Approximate values from a learned model (not first-principles results).

| Compound | Case | Theory | ΔH_sol (elemental solute reference) [eV] |
|---|---|---|---|
| bcc W | dilute-limit Y incorporation | ML-r²SCAN | 2.49 |